Surrogate-model predictions

surrogate r2SCAN run on GaN [P63mc], interstitial Zr atoms [+4], wurtzite finished: migration barrier = 1.71 eV
ML-predicted HSE06 run on rock-salt MgO, nearest-neighbour pair of the H_i defect and Nb substituting for Mg (remark: shallow levels aren't counted) finished: (0/-1) level measured from the valence band maximum = 5.95 eV
ML-estimated HSE06 run on sinoite (Si2N2O), interstitial C beside substitutional P on the Si sublattice finished: neutral binding energy = 2.9 eV
ML-HSE06 run on monoclinic HfO2, W-on-Hf substitution adjacent to one Mn atom in place of a host Hf atom finished: complex binding energy, Mn_Hf(+1) + W_Hf(+2) → Mn_Hf–W_Hf(+3) = -0.29 eV
surrogate HSE06 run on quartz-type GeO2, Ga_Ge-S_O pair finished: binding energy (positive if they attract) (Ga_Ge(+1) + S_O(+2) → Ga_Ge–S_O(+3)) = 3.35 eV
estimated HSE06 run on HfSiO4 [I41/amd], As occupying one O site as a nearest neighbour of substitutional Ti on the Hf site finished: fixed-charge binding energy for As_O(0) + Ti_Hf(0) → As_O–Ti_Hf(0) = 0.89 eV
ML-estimated HSE06 run on rhombohedral perovskite LaAlO3, Sr in place of one La atom beside In replacing an Al atom (remark: shallow levels aren't counted) finished: ε(0/-1) − E_V = 0.32 eV
ML-HSE06 run on cubic diamond (C), Al_C-Fe_i complex (remark: shallow levels aren't counted) finished: CBM-referenced depth of ε(+1/0) = 3.22 eV
ML-HSE06 run on anatase TiO2 [I41/amd], Si-on-Ti substitution paired with La occupying one Ti site at nearest-neighbour distance finished: pair binding energy for a Fermi level at the host's own trapped hole's level = 0.5 eV
estimated HSE06 run on SiGe, ordered as zinc blende (the real alloy is random), Bi-on-Si substitution immediately neighbouring one F atom in an interstitial position finished: binding energy for all-neutral constituents = 1.68 eV
surrogate HSE06 run on 4H-carborundum, Nb-on-Si substitution next to a vanadium-on-Si substitution finished: complex binding energy for Nb(Si) (q = +1) + vanadium(Si) (q = 0) -> (Nb(Si)-vanadium(Si)) (q = +1) (positive if bound) = 0.34 eV
estimated HSE06 run on cuprite Cu2O, complex of N substituting for O and Y substituting for Cu finished: binding energy (positive if they attract) (N_O(-1) + Y_Cu(+2) → N_O–Y_Cu(+1)) = 1.47 eV
surrogate HSE06 run on zinc-blende ZnSe, Ag_Zn-Al_Zn complex (remark: shallow levels aren't counted) finished: CBM-referenced depth of ε(+1/0) = 2.3 eV
surrogate HSE06 run on β-Ga2O3, complex of the Ni_i defect and O at an interstitial site at nearest-neighbour separation finished: binding energy (positive if they attract) (Ni_i(0) + O_i(0) → Ni_i–O_i(0)) = 1.7 eV
ML-estimated r2SCAN run on Nb [Im-3m], As on the Nb site paired with a Nb vacancy, bcc finished: rate-limiting migration barrier = 1.07 eV
ML-predicted HSE06 run on alpha-Al2O3 [R-3c], As on Al's site next to interstitial vanadium (V, which isn't a vacancy) (remark: shallow levels aren't counted) finished: E(+2/+1) - E_VBM = 3.9 eV